trigonal F6LiTiTl(2-1-12) slab (space group P312), from the bulk band edges / ML-r2SCAN meta-GGA / ionization potential (IP): 7.66 eV
(010)-oriented BaSnAsP surface (space group Cc, monoclinic), from the bulk band edges / ML-r²SCAN+rVV10 / ionization potential (IP): 3.92 eV
(01-18)-oriented MgSi$_{2}$C$_{2}$ surface (space group R-3m, rhombohedral), from the bulk band edges / ML-r2SCAN meta-GGA / ionization potential (IP): 4.23 eV
AsIrSe (space group P213), (110) surface, from the bulk band edges / ML-r2SCAN meta-GGA / ionization potential (IP): 5.60 eV
(31-1)-oriented Mn$_{2}$V$_{3}$O$_{8}$ surface (space group C2/m, monoclinic), from the bulk band edges / ML-HSE06 hybrid DFT / ionization potential (IP): 6.39 eV
(01-11)-oriented yttrium(III) oxide surface (space group P-3m1, trigonal), from the bulk band edges / ML-r2SCAN meta-GGA / ionization potential (IP): 5.89 eV
(1-22)-oriented C$_{4}$H$_{9}$NOS$_{2}$ surface (space group P-1, triclinic), from the bulk band edges / ML-r2SCAN meta-GGA / ionization potential (IP): 5.59 eV
(010)-oriented BaSnOsRuO$_{2}$F$_{8}$ surface (space group Pbcm, orthorhombic), from the bulk band edges / ML-HSE06 hybrid DFT / ionization potential (IP): 5.67 eV
(121)-oriented C$_{12}$H$_{13}$N$_{3}$O$_{5}$ surface (space group P-1, triclinic), from the bulk band edges / ML-HSE06 hybrid DFT / ionization potential (IP): 6.40 eV
(010)-oriented SrHg$_{2}$Se$_{2}$S surface (space group Cmc2$_{1}$, orthorhombic), from the bulk band edges / ML-HSE06 hybrid DFT / ionization potential (IP): 6.11 eV
(010)-oriented C$_{6}$H$_{8}$KN$_{5}$O$_{2}$ surface (space group Pm, monoclinic), from the bulk band edges / ML-r2SCAN meta-GGA / ionization potential (IP): 5.94 eV
(100)-oriented LiRa$_{2}$AtO$_{6}$ surface (space group Fm-3m, cubic), from the bulk band edges / ML-HSE06 hybrid DFT / ionization potential (IP): 5.16 eV
Li2CdGeS4 (space group Pmn21), (110) surface, from the bulk band edges / ML-r2SCAN meta-GGA / ionization potential (IP): 6.16 eV
(103)-oriented CoInF$_{6}$ surface (space group P-1, triclinic), from the bulk band edges / ML-HSE06 hybrid DFT / ionization potential (IP): 11.22 eV
(021)-oriented Ta$_{4}$Cr$_{4}$CoCu$_{3}$O$_{24}$ surface (space group Cm, monoclinic), from the bulk band edges / ML-HSE06 hybrid DFT / ionization potential (IP): 7.69 eV
(010)-oriented Li$_{3}$Ca$_{2}$NbN$_{4}$ surface (space group C2/c, monoclinic), from the bulk band edges / ML-HSE06 hybrid DFT / ionization potential (IP): 3.41 eV
GaPdOF6 (space group P21), (001) surface, from the bulk band edges / ML-r2SCAN meta-GGA / ionization potential (IP): 9.45 eV
(110)-oriented Fe$_{2}$Mo$_{2}$O$_{9}$ surface (space group Cmc2$_{1}$, orthorhombic), from the bulk band edges / ML-r²SCAN+U / ionization potential (IP): 8.13 eV
(201)-oriented CsRb$_{2}$AgF$_{4}$ surface (space group Cmcm, orthorhombic), from the bulk band edges / ML-r2SCAN meta-GGA / ionization potential (IP): 4.49 eV
ThPo7O16 (space group Fm-3m), (210) surface, from the bulk band edges / ML-HSE06 hybrid DFT / ionization potential (IP): 6.11 eV
(10-11)-oriented CoCrBr$_{6}$ surface (space group R-3, rhombohedral), from the bulk band edges / ML-r²SCAN+U / ionization potential (IP): 7.15 eV
(0001)-oriented LiMnScF$_{6}$ surface (space group P-31c, trigonal), from the bulk band edges / ML-HSE06 hybrid DFT / ionization potential (IP): 8.07 eV
(001)-oriented Cd$_{3}$Au$_{4}$O$_{9}$ surface (space group P-1, triclinic), from the bulk band edges / ML-HSE06 hybrid DFT / ionization potential (IP): 7.32 eV
(23-1)-oriented Ca$_{4}$Ag$_{6}$Pb$_{2}$Se$_{3}$O$_{18}$ surface (space group P1, triclinic), from the bulk band edges / ML-r2SCAN meta-GGA / ionization potential (IP): 5.25 eV
BaSr3Mg2O9 (space group P-1), (100) surface, from the bulk band edges / ML-r²SCAN+U / ionization potential (IP): 4.37 eV
(010)-oriented lead(II) arsenite surface (space group P2$_{1}$/c, monoclinic), from the bulk band edges / ML-HSE06 hybrid DFT / ionization potential (IP): 6.28 eV
(100)-oriented ordered Mg$_{0.75}$Zn$_{0.25}$O surface (space group P-43m, cubic), from the bulk band edges / ML-HSE06 hybrid DFT / ionization potential (IP): 6.49 eV
(100)-oriented cadmium germanium arsenide surface (space group I-42d, tetragonal), from the bulk band edges / ML-HSE06 hybrid DFT / ionization potential (IP): 5.04 eV
(100)-oriented SrSiN$_{2}$ surface (space group Pna2$_{1}$, orthorhombic), from the bulk band edges / ML-HSE06 hybrid DFT / ionization potential (IP): 3.73 eV
NdNbO4 (space group P2/c), (001) surface, from the bulk band edges / ML-r²SCAN+U (remark: 4f levels left out) / ionization potential (IP): 7.45 eV
(001)-oriented barium pyrovanadate surface (space group P-1, triclinic), from the bulk band edges / ML-HSE06 hybrid DFT / ionization potential (IP): 7.37 eV
(11-22)-oriented Ba$_{3}$Ga$_{2}$ZrSe$_{8}$ surface (space group P-3m1, trigonal), from the bulk band edges / ML-HSE06 hybrid DFT / ionization potential (IP): 5.24 eV